Estimates, from a fitted model

Table. ML-estimated band-gap energy [electron volts].
SmBSe3 | 1.9
Sn₀.₉₅Sc₀.₀₀₄In₀.₀₃₆Ga₀.₀₄Te | 0.30
AgTb₂RbSe₄ | 1.8
Ga₂O₂.₉₄Te₀.₀₆ | 4.5
NiSI | 1.3
InTmCd₂S₅ | 2.3
WZn₂SrBa₂O₈ | 3.7
Ga₁.₅B₀.₅O₃ | 5.2